| formula | space group | system | method | remark | result |
|---|---|---|---|---|---|
| Au12Ir3Ag2Co | I4/mmm | (112) slab | ML-RPBE | - | DFT-RPBE OOH adsorption energy 3.81 eV |
| Bi2OS2(001) covered by Re(10-10) | - | - | ML-r2SCAN+rVV10 | this method failed a lab check | interfacial work of separation 2.43 J/m² |
| ordered Si0.5Sn0.25Ge0.25S | Pmn2_1 | - | ML-r²SCAN | - | optical permittivity ε_opt 8.5 |
| crystalline CrW/a-ZrO2 interface | - | - | ML-r²SCAN | a learned potential made the glass | unrelaxed work of separation 3.20 J/m² |
| Pt3Te2 | R-3m | - | ML-r²SCAN | - | predicted bandgap 0.00 eV |
| CdSrZn2O6 | C2/m | T = 300 K | ML-r²SCAN | - | isotopically pure κ_ph 3.4 W m⁻¹ K⁻¹ |
| Ru5As4 | I4/m | - | ML-PBEsol + spin-orbit coupling | - | resistivity ρ at 300 K 54 μΩ·cm |
| In0.125Al0.3125Ga0.5625As/Al0.875Ga0.125As0.8125P0.1875 on Ge(110) | - | - | ML-HSE06 + spin-orbit coupling | this method failed a lab check | conduction band offset ΔE_c (positive if lower in In0.125Al0.3125Ga0.5625As) -0.09 eV |
| InAuPdNi | Pmmm | - | ML-r²SCAN | - | bulk modulus B_0 159 GPa |
| Pt(111) on CuAlO2(01−12) | - | - | ML-r2SCAN+rVV10 with HSE06 band edges | - | n-SBH 2.21 eV |
| largely disordered AlHf on amorphous HfO2 | - | - | ML-r²SCAN | a learned potential made the glass | unrelaxed work of separation 3.21 J/m² |
| AgCaCu2Sb2 | P-3m1 | - | ML-r²SCAN | - | resistivity ρ at 300 K 24.9 μΩ·cm |
| Zr16Te31 | P3m1 | - | ML-r2SCAN+D4 | - | elastic shear modulus 17.4 GPa |
| Pt2PdBa3 | I-42m | - | ML-G0W0 with spin-orbit coupling | - | predicted bandgap 0.60 eV |
| Zn11CaSb4Te6 | Cc | - | ML-r2SCAN+rVV10 | - | elastic shear modulus 24.2 GPa |
| BaTiF6(11-20) on LiRhO2(0001) | - | - | ML-r2SCAN+rVV10 with HSE06 band edges | - | valence band offset ΔE_v (positive if lower in LiRhO2) -5.03 eV |
| monolayer arsenene on Zr(0001) | - | - | ML-r2SCAN+rVV10 with HSE06 band edges | this method failed a lab check | n-SBH 1.12 eV |
| ZnS | P6_3mc | Zn on the S site | ML-r2SCAN with HSE06 band edges | further charges may be stable | acceptor ionization energy (0/-) 2.86 eV |
| Nd2Ga2BPt | Pnma | (110) slab | ML-r²SCAN | - | WF 3.31 eV |
| HfTaOs2 | Fm-3m | (331) surface | ML-r2SCAN+rVV10 | - | WF 4.24 eV |
| Pd2Ge/diamond(100) Schottky junction | - | - | ML-r2SCAN with HSE06 band edges | this method failed a lab check | n-SBH 4.47 eV |
| CoSe2 | Pbcn | (010) surface | ML-r²SCAN | - | WF 5.09 eV |
| PdFeLaSb2 | P2_1/m | (010) slab | ML-r²SCAN | - | surface energy per unit area 0.85 J/m² |
| Ba2ZnSe2Te | Cmc21 | Ba vacancy, in the growth that favours it most | ML-r2SCAN+rVV10 with HSE06 band edges | further charges may be stable | defect formation energy E^f for a mid-gap Fermi level 0.97 eV |